# Output of a DFT surrogate for real and hypothetical materials (not first-principles results)

[ML-r²SCAN+rVV10] monolayer TiS3 in contact with Bi(0001): unrelaxed work of adhesion = 0.35 J/m^2
[ML-r²SCANh] B6O18RhScSr6 [#148]: static ε_r = 9.9
[ML-r²SCAN] Sc2NiIr [P4/mmm]: modulus of rigidity = 61 GPa
[ML-r²SCAN and r²SCAN+rVV10] Al2BiP [#122]: static ε_r = 12.6
[ML-r²SCAN] 4H-SiC(0001) covered by La2Ni3: specific interface energy γ_i = 0.98 J/m^2
[ML-r²SCAN+rVV10] P-1 Te3SeO8(001)/Pm-3m CsAu(110) (remark: this method failed a lab check): interfacial work of separation = 0.37 J/m^2
[ML-r²SCAN+U+rVV10] magnesium peroxide [#12]: formation enthalpy = -2.00 eV per atom
[ML-r²SCAN] Sc3TeSb2 [P63/mmc]: bulk modulus B = 68 GPa
[ML-r²SCAN with HSE06 band edges] zinc silicon phosphide [#122], Mg substitutional on Si (remark: further charges may be stable): (0/-1) charge transition level above the VBM = 0.13 eV
[an ML model of a dielectric-dependent hybrid + spin-orbit coupling] interface of PbZr0.5Sn0.5O3 with KNbO3 (substrate: PbHf0.75Sn0.25O3(001)) (remark: this method failed a lab check): conduction-band edge of KNbO3 above that of PbZr0.5Sn0.5O3 = -1.33 eV
[ML-r²SCAN] Li6O16PdSe2V2Zn8(110) slab [#82]: ionization energy = 5.44 eV
[ML-r²SCAN+U] Ba2In3O9 [#14]: modulus of rigidity = 30.5 GPa
[ML-r²SCAN] Al4CrO2SSc4 [#127]: estimated band-gap energy = 0.00 eV
[ML-r²SCAN+rVV10] tetrafluorosilane [#2]: estimated band-gap energy = 7.71 eV
[ML-r²SCAN] AgAl72La23(10-10) slab [#187]: work function φ = 3.42 eV
[ML-r²SCAN+rVV10] amorphous Ga28In8Hf64 (remark: a learned potential made the glass): density = 12.04 g/cc